crystal & space group & theory & remark & result \\
\hline
Co(0001) deposited on SiO$_{2}$(101) (α-cristobalite type) & - & ML-r²SCAN+rVV10 & this method failed a lab check & contact angle 150 degrees \\
Ti$_{2}$W$_{7}$Fe & No. 123 & ML-r2SCAN & - & max. plasma freq. 4.90 eV \\
Ca(SH)2 & Pnnm & ML-r2SCAN & - & modulus of hydrostatic compression 27 GPa \\
MoMnPt$_{6}$ & No. 123 & ML-r2SCAN & - & d ln μ/d ln V of the magnetic moment μ 0.30 \\